* Sn<sub>2</sub>Ge<sub>3</sub>W<sub>2</sub>S<sub>14</sub> (P-6m2), temp. 300 K: ML-r2SCAN+rVV10 lattice component of thermal diffusivity 5.2 mm²/s
* Mn<sub>3</sub>PdO<sub>8</sub> (R-3m), temp. 300 K: ML-r2SCAN+U+rVV10 lattice component of thermal diffusivity 30.8 mm²/s
* Zr<sub>4</sub>AsP<sub>7</sub>O<sub>28</sub> (P1), temp. 300 K: ML-r²SCAN lattice component of thermal diffusivity 0.50 mm²/s
* PmFeO<sub>3</sub> (R3c), temp. 300 K: ML-r2SCAN+U lattice component of thermal diffusivity 1.72 mm²/s